Compound & Space group & Case & Theory & Remark & Result \\
\hline
amorphous antimony-selenium (37 at.% Sb and 63 at.% Se) & - & - & ML-r2SCAN+D3 & a learned potential made the glass & predicted band gap excluding tail states 1.27 eV \\
La9Y3In4C8 & Cmcm & - & ML-DFT-r2SCAN & - & electrical resistivity at 300 K 193 uOhm cm \\
amorphous Sn72Te28 & - & - & ML-r2SCAN+rVV10 & a learned potential made the glass & formation energy 0.02 eV atom⁻¹ \\
triclinic AgZnInTe$_3$ & P$\bar{1}$, no. 2 & - & ML-DFT-r2SCAN & - & mean κ$_{lat}$ at 300 K with no phonon–isotope scattering (r2SCAN phonon BTE) 2.02 W/(m·K) \\
R3m InSe(0001) on Fm$\bar{3}$m CaTe(100) & - & - & ML-r2SCAN+rVV10 & this method failed a lab check & ideal work of separation 0.26 J/m2 \\
β-Ga$_2$O$_3$–β-(In$_{0.25}$Ga$_{0.75}$)$_2$O$_3$ heterointerface, ($\bar{2}$01) orientation, at the in-plane lattice constant of β-Ga$_2$O$_3$ & - & - & an ML model of a dielectric-dependent hybrid + spin-orbit coupling & this method failed a lab check & conduction band step from β-Ga$_2$O$_3$ to β-In$_{0.5}$Ga$_{1.5}$O$_3$ -0.17 eV \\
Pnma PtSi(100)/R$\bar{3}$c CaCO$_3$(10$\bar{1}$4) interface & - & - & ML-r2SCAN+rVV10 with HSE06 band edges & this method failed a lab check & electron Schottky barrier 3.31 eV \\
monoclinic TiH$_{30}$C$_{24}$NO$_{12}$ & P2$_1$, no. 4 & (100)-oriented surface, from the bulk band edges & ML-DFT-r2SCAN & - & VBM depth below vacuum 4.63 eV \\
Al0.5625Ga0.4375As0.0625P0.9375/Al0.5Ga0.5As0.75P0.25 on Al0.9375Ga0.0625As(001) & - & - & ML-HSE06 + spin-orbit coupling & this method failed a lab check & conduction band step from Al$_{0.5625}$Ga$_{0.4375}$As$_{0.0625}$P$_{0.9375}$ to Al$_{0.5}$Ga$_{0.5}$As$_{0.75}$P$_{0.25}$ 0.34 eV \\
C2/m Y$_2$Si$_2$O$_7$(110) covered by P2$_1$/m ZrSe$_3$(001) & - & - & ML-r2SCAN+rVV10 with HSE06 band edges & - & valence band step from Y$_2$Si$_2$O$_7$ to ZrSe$_3$ 1.63 eV \\
orthorhombic SrY$_2$O$_4$ & Pnma, no. 62 & - & ML-r2SCAN, quasi-harmonic to first order & - & r2SCAN-calculated average linear thermal expansivity at T = 300 K 10.4 ppm/°C \\
monoclinic Na$_7$YNb$_{14}$GeTe$_{31}$ & C2/m, no. 12 & - & ML-r2SCAN+rVV10 & - & Drude plasma frequency 1.25 eV \\
monoclinic Rb$_2$NaBiCl$_6$ & P2$_1$/c, no. 14 & (10$\bar{1}$)-oriented surface & ML-r2SCAN+rVV10 & - & VBM depth below vacuum 6.80 eV \\
LaYSi2As2O12 & P-6c2 & - & ML-DFT-r2SCAN & - & high-frequency dielectric constant ε$_∞$ (r2SCAN) 3.34 \\
rhombohedral AgBiS$_2$ & R$\bar{3}$m, no. 166 & lead at the bismuth position (Pb$_{\mathrm{Bi}}$) & ML-r2SCAN with HSE06 band edges & further charges may be stable & (−1/0) CTL above the VBM 0.00 eV \\
ZrMnNiSi2 & Pmmn & - & ML-DFT-r2SCAN & - & Drude plasma frequency 1.94 eV \\
tetragonal WRhPt$_6$ & P4/mmm, no. 123 & (112)-oriented surface & ML-RPBE & - & S adsorption energy (RPBE) -1.89 eV \\
rhombohedral Rb$_2$TiSe$_3$O$_{12}$ & R$\bar{3}$m, no. 166 & (10$\bar{1}$4)-oriented surface & an ML model of the study of adsorption in HSE06+D4 (starting from r2SCAN's structures) & - & adsorption energy of fluorine from HSE06 with the D4 dispersion correction 1.25 eV \\
rhombohedral Zn$_2$Au$_3$Mg$_6$ & R$\bar{3}$m, no. 166 & - & ML-DFT-r2SCAN & - & modulus of rigidity (G) 28.2 GPa \\
triclinic GaPSe$_2$S$_2$ & P1, no. 1 & - & ML-r2SCAN+rVV10 & - & m$_e$* 0.80 m_0 \\
triclinic C$_6$H$_{20}$N$_2$O$_9$Sn & P$\bar{1}$, no. 2 & - & ML-r2SCAN+rVV10 & - & m$_e$* 2.02 m_0 \\
tetragonal BaCr$_4$O$_8$(PO$_4$)$_2$ & I$\bar{4}$2m, no. 121 & - & ML-r2SCAN+U & - & low-frequency dielectric constant 7.6 \\
orthorhombic Tm$_3$AlO$_6$ & Cmc2$_1$, no. 36 & 300 K & ML-r2SCAN+U & - & κ$_{lat}$ without phonon-isotope scattering 5.9 W/(m·K) \\
orthorhombic CsNbO$_2$F$_2$ & Amm2, no. 38 & (010)-oriented surface & ML-r2SCAN+rVV10 & - & VBM depth below vacuum 4.14 eV \\
monolayer MoSSe (S side down) contacted by Ti$_2$CCl$_2$ & - & - & ML-r2SCAN+rVV10 with HSE06 band edges & this method failed a lab check & electron Schottky barrier 0.38 eV \\
P6$_3$/mmc YCuO$_2$(11$\bar{2}$2) on F$\bar{4}$3m InP(100) & - & - & ML-r2SCAN+rVV10 & this method failed a lab check & ideal work of separation 1.45 J/m2 \\
monolayer PtSe$_2$ contacted by Au(110) & - & - & ML-r2SCAN+rVV10 & - & unrelaxed W$_{sep}$ 0.95 J/m2 \\
amorphous Te52Zn43Ti5 oxide & - & - & ML-r2SCAN+rVV10 & a learned potential made the glass & Young's modulus E 54 GPa \\
Rb2AmTeO6 & Fm-3m & - & ML-DFT-r2SCAN & - & ΔH$_f$ -1.98 eV atom⁻¹ \\
P6$_3$/mmc V$_2$AlC(0001)/Cm ScAl$_3$N$_4$(010) [wurtzite (11-20)] interface & - & - & ML-r2SCAN+rVV10 with HSE06 band edges & this method failed a lab check & electron Schottky barrier 1.82 eV \\
Sr2Pd3In6 & P-62m & (11-23) surface & ML-r2SCAN+D4 & - & electron work function 3.68 eV \\
monoclinic Co$_3$Ni$_4$Ir$_2$ & C2/m, no. 12 & - & ML-DFT-r2SCAN & - & predicted VBM–CBM gap 0.00 eV \\